Estimates, from a fitted model

For each compound: ML-estimated bulk modulus B [gigapascals]; ML-estimated Debye temperature [K]; ML-estimated formation enthalpy [eV atom⁻¹]
Zr5NiSn3 = 120 326 -0.71
Fe$_2$TaO$_5$ = 170 435 -2.24
MnHo = 57 231 -0.07
NdMn$_{0.05}$Fe$_{0.95}$O$_4$ = 130 410 -2.40
VNiKO$_4$ = 61 403 -2.11
YNi0.8Al0.2O3 (space group Pnma) = 170 511 -2.78
Ga$_3$Co$_5$ = 170 401 -0.22
ZrC$_6$ = 180 684 0.05
Sn$_2$Lu$_2$S$_7$ = 59 263 -1.31
Ti$_{1.015}$S$_{1.75}$Se$_{0.25}$ = 48 318 -1.41
Zr6Si5 = 140 474 -1.02
Ce$_{0.02}$Tm$_{0.98}$ = 45 194 -0.08
MgCa$_2$Sb$_2$ = 38 263 -0.98
CsBr3 = 7.3 98.6 -1.11
Fe$_2$Al$_9$Eu = 90 445 -0.32
FeN3 = 65 447 0.48